Machine-learning estimates, not calculations

When a Cu₃Sn(100)/NbSe₂(0001) junction is calculated with ML-predicted r2SCAN+rVV10, the work of separation is 0.93 J/m².